Source of all values: a machine-learned model estimating the named method's output, not calculations or measurements. Some random noise has been added.

Applied to the Sb/Si(001) heterointerface hosting interstitial N (remark: an idealized interface), ML-estimated r2SCAN gives the segregation energy (final minus initial energy as the dopant leaves the semiconductor interior for the best interface site) as -1.08 eV.
For reference, the ML-estimated r2SCAN interface segregation energy for the ZrGe/Ge(110) heterointerface hosting C on a host lattice site (remark: an idealized interface) is -0.2 eV.
ML-estimated r2SCAN puts the best-site segregation energy for an interstitial Pt atom where amorphous Tm0.9Zn0.1O1.45 meets Ge(001) (remark: an idealized interface; a learned potential made the glass) at -1.5 eV.
Based on ML-estimated r2SCAN, the minimum segregation energy (interface minus semiconductor interior, at the most favourable site) for the Te-on-Si substitution at the boundary between SiGe(110) and a film of W (remark: an idealized interface) is estimated at -2.0 eV.
Estimated segregation energy for a single W interstitial at the interface of Si(001) with an overlayer of NiB (remark: an idealized interface) (ML-estimated r2SCAN): -2.4 eV.
For interstitial Cr in the interfacial region of Ir2Si/Ge(110) (remark: an idealized interface), ML-estimated r2SCAN gives the energy of segregation (dopant at the optimal interface site minus dopant in the semiconductor) as -2.86 eV.
Evaluating the dopant segregation energy (best interface site relative to the semiconductor interior, negative if the interface is preferred) for the Ti_i defect sitting between the Hf5Ge3 (Mn5Si3 type) film and the Si(001) surface (remark: an idealized interface) with ML-estimated r2SCAN gives -2.4 eV.
Based on ML-estimated r2SCAN, the segregation energy (best interface site versus semiconductor bulk, negative values favour pile-up) for the C interstitial at the interface between Li and Si(001) (remark: an idealized interface) is estimated at -2.61 eV.
Turning to W at an interstitial site at the boundary between SiGe(001) and a film of amorphous Si0.6Ca0.4O1.16N0.29 (remark: an idealized interface; a learned potential made the glass), the ML-estimated r2SCAN segregation energy (best interface site versus semiconductor bulk, negative values favour pile-up) amounts to about -0.2 eV.
Estimated interfacial dopant segregation energy for interstitial C placed at the ZrRh3-on-Si(001) interface (remark: an idealized interface) (ML-estimated r2SCAN): -2.0 eV.
Evaluating the best-site segregation energy (interface minus semiconductor interior) for the Fe interstitial at the interface of MoAl5 (relaxed from COD 1522874) on Si(111) (remark: an idealized interface) with ML-estimated r2SCAN gives -2.4 eV.
The ML-estimated r2SCAN prediction for the bulk-to-interface segregation energy of Pd2B (relaxed from COD 1511294) on Si(001) with Be on the Si sublattice at the interface (remark: an idealized interface) is about -2.1 eV.
Method: ML-estimated r2SCAN; property: interfacial segregation energy (energy at the preferred interface site, taking the semiconductor interior as zero); structure: NbS (relaxed from COD 1539266) on Si(001) with a single Au interstitial at the interface (remark: an idealized interface); value: -2.3 eV.
As for the Al-on-Ge substitution located at the Ge(001)/amorphous SiO2 boundary (remark: an idealized interface; a learned potential made the glass), the interfacial segregation energy with ML-estimated r2SCAN comes out at about -2.32 eV.
With ML-estimated r2SCAN, the segregation energy (minimum dopant energy over interface sites minus its energy within the semiconductor) for a single Mo interstitial sitting between the GdSi2 film and the Si(110) surface (remark: an idealized interface) is about -2.8 eV.
